# Neural-network predictions for known or invented materials (not first-principles results)

Q: What does ML-r2SCAN give for Y₂PdCu₃ [No. 65]?
A: The elastic modulus is 71 GPa.

Task: estimate the ML-r2SCAN+rVV10 result for amorphous Y/Al-doped BaO (19 cation % Y and 5 cation % Al) (remark: a learned potential made the glass).
Answer: avg. bond length 2.58 Å

Q: What does ML-r2SCAN+rVV10 give for Sb3AsS6 [Cmc21] (at 300 K)?
A: The c-axis lattice thermal conductivity is 0.7 W m-1 K-1.

Q: What does ML-r2SCAN+U give for Ba₁₅Al₃Ga₂B₁₅O₄₅ [No. 2]?
A: The elastic modulus is 99 GPa.

Q: What does ML-HSE06 give for Hg₂Mg₂SF₆ [No. 227]?
A: The index of refraction (n) is 1.7.

Q: What does ML-r2SCAN give for RbBS₃ [No. 14]?
A: The hole polaron effective mass is 5 m₀.

Task: estimate the ML-r2SCAN result for V₃Al₄Ge₂Si₂ [No. 71].
Answer: L* value 76

Task: estimate the ML-r2SCAN + SOC result for CaSb2F12 [P-1].
Answer: conduction band spin-splitting energy 0 meV